Surrogate-model predictions

At the surrogate r2SCAN+rVV10 level, MAX-phase V<sub>2</sub>GaC(0001) on top of hexagonal LaCu<sub>2</sub>(0001) shows a work of separation of 3.79 J/m².
According to surrogate r2SCAN+rVV10, cubic SrPd<sub>2</sub>(100) on top of orthorhombic strontium hafnate (001) (remark: this method failed a lab check: work of separation) has a work of separation of 1.49 J/m².
At the surrogate r2SCAN+rVV10 level, orthorhombic SrCaSi(001) on top of monoclinic lanthanum niobate (010) shows a work of separation of 0.74 J/m².
At the surrogate r2SCAN+rVV10 level, Pa-3 PdSb2(100) on Pm-3n Cr3Si(100) shows a work of separation of 2.6 J/m².
According to surrogate r2SCAN+rVV10, monoclinic Pd<sub>7</sub>Se<sub>2</sub>(10-1) on top of orthorhombic Pd<sub>7</sub>Se<sub>4</sub>(010) has a work of separation of 2.34 J/m².
At the surrogate r2SCAN+rVV10 level, cubic cobalt disilicide (110) on top of cubic ruthenium aluminide (110) shows a work of separation of 4.46 J/m².
According to surrogate r2SCAN+rVV10, Pnma ZrPtGe(001) on Fm-3m CaS(100) (remark: this method failed a lab check: work of separation) has a work of separation of 1.1 J/m².
At the surrogate r2SCAN+rVV10 level, Cmce CoGe2(111) on Pm-3m VIr3(100) shows a work of separation of 4.82 J/m².
According to surrogate r2SCAN+rVV10, cubic strontium fluoride (111) on top of rhombohedral RbSmS<sub>2</sub>(0001) has a work of separation of 0.15 J/m².
At the surrogate r2SCAN+rVV10 level, Fm-3m Co2MnSn(111) on P63mc CdSe(10-10) (remark: this method failed a lab check: work of separation) shows a work of separation of 1.86 J/m².
According to surrogate r2SCAN+rVV10, hexagonal beryllium(10-10) on top of cubic Laves phase ScNi<sub>2</sub>(100) has a work of separation of 3.98 J/m².
According to surrogate r2SCAN+rVV10, orthorhombic ScAlN<sub>2</sub>(010) [wurtzite (10-10)] on top of α-GaF<sub>3</sub>(01-12) has a work of separation of 1.32 J/m².